Estimates for ideal, clean interfaces

crystal, theory, remark, ideal work of separation [J/m2]
Fm-3m SnTe(111) on C2/c LaNbO4(22-1), estimated r²SCAN+rVV10, -, 0.51
P42/mnm MoO2(101) on P-6m2 WN(0001), estimated r²SCAN+rVV10, -, 3.72
Fm-3m Rb2TeCl6(111) on P3121 BiPO4(10-10), estimated r²SCAN+rVV10, -, 0.3
I4/mmm Ba2ZnN2(001) on P42/mnm GeO2(100), estimated r²SCAN+rVV10, -, 0.97
Pm-3m Fe4N(110) on F-43m AgI(110), estimated r²SCAN+rVV10, this method failed a lab check: work of separation, 1.38
Ba(110)/SnO2-terminated BaSnO3(001), estimated r²SCAN+rVV10, this method failed a lab check: a work of adhesion's change between two substrates, 2.88
I-42m Ag2BaGeS4(100) on Pmn21 Cu2MgSiSe4(010), estimated r²SCAN+rVV10, -, 0.44
I4/mmm Pt2Si(101) on F-43m BeTe(111)A, estimated r²SCAN+rVV10, this method failed a lab check: work of separation, 1.58
P63/mmc PtSn(10-10) on Cmcm SrSn(111), estimated r²SCAN+rVV10, -, 1.52
P6/mmm CoSn(10-10) on P63mc CdSe(10-10), estimated r²SCAN+rVV10, this method failed a lab check: work of separation, 1.04
P-3m1 CaMg2Sb2(0001) on I-42d CuAlSe2(110), estimated r²SCAN+rVV10, -, 0.71
Fm-3m HfO2(110) on Ia-3 Sc2O3(110), estimated r²SCAN+rVV10, -, 3.39
Cmcm VB(001) on Fm-3m Cu(111), estimated r²SCAN+rVV10, -, 3.72
P213 RhSi(100) on Pm-3m NbRh3(111), estimated r²SCAN+rVV10, -, 4.16
P4/mmm CuAu(001) on F-43m NbFeSb(100), estimated r²SCAN+rVV10, this method failed a lab check: work of separation, 2.93
Fm-3m HfO2(111) on P63mc InN(0001)B, estimated r²SCAN+rVV10, -, 2.42
P63/mmc Tc(10-10) on Fm-3m LaS(100), estimated r²SCAN+rVV10, -, 2.09
P-3m1 TiTe2(0001) on Cmce P(010), estimated r²SCAN+rVV10, this method failed a lab check: work of separation, 0.3
Pm-3m MgAu(111) on I4/m Ba2CaWO6(101), estimated r²SCAN+rVV10, this method failed a lab check: work of separation, 1.69
Pca21 HfO2(100) on I222 Ag2BaSnS4(001), estimated r²SCAN+rVV10, -, 0.64
P42/mnm Ti2N(110) on P63/mmc Nb2GaC(0001), estimated r²SCAN+rVV10, -, 3.93
Pm-3m HoMg(110) on Pm-3m Sr3BiN(110), estimated r²SCAN+rVV10, this method failed a lab check: work of separation, 1.03
Fd-3m YRh2(111) on Fm-3m Mg2Si(110), estimated r²SCAN+rVV10, this method failed a lab check: work of separation, 2.43
P4/mbm Nb3B2(100) on I41/amd Mo2N(100), estimated r²SCAN+rVV10, -, 4.41
Pm-3m CsHgF3(100) on R-3m MgAl2Se4(0001), estimated r²SCAN+rVV10, -, 0.38
Im-3m W(111) on P63mc PbI2(0001) [4H polytype], estimated r²SCAN+rVV10, this method failed a lab check: work of separation, 0.75
Pm-3m TiIr3(100) on R-3m LiPb(10-11), estimated r²SCAN+rVV10, -, 3.29
Sr(001)/SrF2(110), estimated r²SCAN+rVV10, this method failed a lab check: a work of adhesion's change between two substrates, 0.5
Pm-3m TmAu(110) on I-42d CuGaSe2(101), estimated r²SCAN+rVV10, this method failed a lab check: work of separation, 1.76
Pn-3m Ag2O(100) on P2/c YTaO4(11-1), estimated r²SCAN+rVV10, -, 1.22
Pm-3m VRh3(100) on P63/mmc MoS2(0001), estimated r²SCAN+rVV10, this method failed a lab check: work of separation, 2
Pm-3m TmTl(111) on P-3m1 MgO2H2(0001), estimated r²SCAN+rVV10, this method failed a lab check: work of separation, 1.02